These calculated values have been blurred a little, so none is exact.

Question: For S on O's site next to a vacancy of O in monoclinic HfO2 (P21/c) (remark: a level of S_O–v_O may be missing), what is the pair binding energy (energy cost of separating the pair) for S(O)^2+ + V(O)^2+ -> (S(O)–V(O))^4+ in approximate r2SCAN? Answer: 0.74 eV.
The approximate r2SCAN prediction for the dopant energy at the interface relative to that in bulk InP of Ga- or In-site Zn at the In0.5Ga0.5As-on-InP(001) interface (at a coverage of 0.72 × 10¹⁴ atoms cm⁻²) is -0.18 eV.
Here the interface segregation energy E_seg with respect to bulk Si for Na as an interstitial at the interface of Ge on Si(001) (0.84×10¹⁴ per cm²) is given by approximate r2SCAN as about -0.4 eV.
With approximate r2SCAN, the Qd for Ru-vacancy-assisted migration of Ru-site Cr in Ru (P63/mmc, hcp) is about 4.89 eV.
Q: What is the approximate HSE06 pair binding energy (energy cost of separating the pair) for neutral defects for the Mn(Ga)–P(N) pair in hexagonal GaN? A: about 1.21 eV.
In approximate r2SCAN, the E(-/2-) - E_VBM associated with the B(Si)–Sc(Si) pair in 4H-SiC (P63mc) is about 1.0 eV.
As for the N(O)–Si(Hf) pair in HfZrO4 (Pc, compositionally ordered alloy) (remark: N_O–Si_Hf(+5) has rearranged away from the named sites; N_O–Si_Hf(+5) may not be converged), the metastable E_CBM - E(6+/5+) with approximate HSE06 comes out at 5.2 eV.
The pair binding energy (energy cost of separating the pair) for neutral defects for B on Ga's site next to a vacancy of Ga in wurtzite GaN (P63mc) (remark: B_Ga–v_Ga can rearrange into a lower defect), according to approximate HSE06, is about -0.2 eV.
This section concerns the Ti(Al)–Zn(Al) pair in α-Al2O3, whose lowest calculated energy vs. the NN pair (charge 0, separation 3.85 Å) in approximate r2SCAN is 0.5 eV.
Approximate dielectric-dependent hybrid + SOC puts the band offset VBM(PbHf0.75Ge0.25O3) − VBM(BaTiO3) for the PbHf0.75Ge0.25O3/BaTiO3 heterojunction on a (001) KTa0.75Nb0.25O3 substrate at 0.2 eV.
What does approximate HSE06 give for the pair binding energy (energy cost of separating the pair) for Fermi energy at the conduction band edge of the C(As)–V(Al) pair in zincblende AlAs (F-43m) (remark: C_As–v_Al can rearrange into a lower defect; v_Al can rearrange into a lower defect)? about -1.08 eV.
In approximate r2SCAN, the interface segregation energy E_seg with respect to bulk Ge associated with Ge on (001)-oriented Si0.25Ge0.75 with Sb occupying Ge or Si lattice sites at the interface (at a coverage of 1.59 × 10¹⁴ atoms cm⁻²) (remark: the alloy is an ordered stand-in) is 0.02 eV.
Our approximate r2SCAN estimate of the interface segregation energy E_seg with respect to bulk Ge for F as an interstitial at the interface of Ge on Si(110) (0.8×10¹⁴ per cm²) is about 0.17 eV.
According to approximate r2SCAN (VASP, relaxed), the bulk-to-site segregation energy for B-doped a-Ti0.50(Si,Ge)0.50/Si0.5Ge0.5 contact sample 3 (dopant on Si site 1, layer 2, neighbors: 4 Si) equals about 0.21 eV.
